ML estimates for materials that may not exist.

Ca3BeSe4 in I-42m, at 300 K by ML-r²SCAN -> k_L (no isotope scattering) 3.13 W/(m K)
Ge3As4 in P-43m, temperature: 300 by ML-r²SCAN+rVV10 -> average LTC at 300 K excluding isotope scattering, from r2SCAN Boltzmann transport calculations 15.0 W/(m K)
Tm3Zn2Ag3Hg4S12 in P-421m by ML-r²SCAN -> average LTC at 300 K excluding isotope scattering, from r2SCAN Boltzmann transport calculations 0.62 W/(m K)
Ca2Ta2S7 in P21, temperature: 300 by ML-r²SCAN -> average LTC at 300 K excluding isotope scattering, from r2SCAN Boltzmann transport calculations 1.16 W/(m K)
Li2BeGeS4 in Pmn21, temperature: 300 by ML-r²SCAN -> average LTC at 300 K excluding isotope scattering, from r2SCAN Boltzmann transport calculations 12.6 W/(m K)
Mg2MnGeO6 in R3, at 300 K by ML-r²SCAN+U -> k_L (no isotope scattering) 16.4 W/(m K)
Cs2ZnCd2Ag2Te7 in Cmc21, temperature: 300 by ML-r²SCAN -> average LTC at 300 K excluding isotope scattering, from r2SCAN Boltzmann transport calculations 0.33 W/(m K)
Mg3Al2O6 in R3 by ML-r²SCAN+rVV10 -> average LTC at 300 K excluding isotope scattering, from r2SCAN Boltzmann transport calculations 14.0 W/(m K)